* Sr2HfS4 (Pbca), Mg on Sr's site: ML-r²SCAN with HSE06 band edges (remark: further charges may be stable) transition level above valence band (+1/0) 0.34 eV
* Pm-3m FeNi3(110) on R-3m RbSmO2(10-14): ML-r²SCAN+rVV10 with HSE06 band edges (remark: this method failed a lab check; 4f levels left out) electron barrier 1.46 eV
* Pbca HfO2(001) on I4mm Pb2ZrTiO6(110) [perovskite (100)]: ML-r²SCAN+rVV10 (remark: this method failed a lab check) work of separation 2.03 J/m²
* Hf2Co2SbAs (I-42d): ML-r²SCAN hole mass 1.02 m_e